A fitted model's guesses for real and hypothetical materials (not calculations)

| Formula | Functional | Remark | Static dielectric constant ε0 |
|---|---|---|---|
| glassy Hf-Zr-Sc-O-N (cation ratio Hf:Zr:Sc = 85:9:6, N/(N+O) = 0.3) | ML-r2SCAN | a learned potential made the glass | 23.4 |
| amorphous In70Ga22W8 oxide | ML-r2SCAN | a learned potential made the glass | 16.0 |
| glassy Si-Y-O-N (cation ratio Si:Y = 81:19, N/(N+O) = 0.73) | ML-r2SCAN | a learned potential made the glass | 10.4 |
| amorphous Ta49Hf31Bi20 oxide | ML-r2SCAN | a learned potential made the glass | 20.6 |
| glassy Hf-Zr-Mg-O-N (cation ratio Hf:Zr:Mg = 77:17:6, N/(N+O) = 0.15) | ML-r2SCAN | a learned potential made the glass | 21.7 |
| glassy Bi–Te–S (27 at.% Bi, 34 at.% Te and 39 at.% S) | ML-r2SCAN | a learned potential made the glass | 29.8 |
| amorphous Al43Ni27Si18Y12 oxide | ML-r2SCAN | a learned potential made the glass | 9.5 |
| amorphous Ge36Se29Te35 | ML-r2SCAN | a learned potential made the glass | 17.5 |
| glassy Al-Y-Sc-O-N (cation ratio Al:Y:Sc = 63:34:3, N/(N+O) = 0.23) | ML-r2SCAN | a learned potential made the glass | 13.1 |
| glassy PbS (atomic ratio Pb:S = 30:70) | ML-r2SCAN | a learned potential made the glass | 19.1 |
| amorphous Sc64Al36 oxide | ML-r2SCAN | a learned potential made the glass | 15.8 |
| glassy TaGaOx (Ta:Ga = 72:28) | ML-r2SCAN | a learned potential made the glass | 15.2 |